{"formula": "triclinic MoO(SO4)", "sg": "P-1", "xc": "ML-r2SCAN+U", "minimum lattice thermal conductivity κ_min [W/m-K]": 1.29}
{"formula": "tetragonal LaCa8Cu4", "sg": "I4/mmm", "xc": "ML-r²SCAN", "remark": "probably metallic, and in good metals electrons carry most of the heat", "minimum lattice thermal conductivity κ_min [W/m-K]": 0.447}
{"formula": "tetragonal ScNMo6", "sg": "P4/mmm", "xc": "ML-r²SCAN", "remark": "probably metallic, and in good metals electrons carry most of the heat", "minimum lattice thermal conductivity κ_min [W/m-K]": 1.23}
{"formula": "tetragonal Ti4Co5Zn", "sg": "P4/mmm", "xc": "ML-r²SCAN", "remark": "probably metallic, and in good metals electrons carry most of the heat", "minimum lattice thermal conductivity κ_min [W/m-K]": 1.36}
{"formula": "Cs4VS5", "sg": "C2/m", "xc": "ML-r2SCAN+rVV10", "minimum lattice thermal conductivity κ_min [W/m-K]": 0.289}
{"formula": "C10H8N6", "sg": "P21", "xc": "ML-r2SCAN+rVV10", "minimum lattice thermal conductivity κ_min [W/m-K]": 1.05}
{"formula": "tetragonal MgIr2Si2", "sg": "P4/nmm", "xc": "ML-r²SCAN", "remark": "probably metallic, and in good metals electrons carry most of the heat", "minimum lattice thermal conductivity κ_min [W/m-K]": 0.87}
{"formula": "monoclinic Ba2SrCdS4O16", "sg": "C2/c", "xc": "ML-r²SCAN", "minimum lattice thermal conductivity κ_min [W/m-K]": 0.89}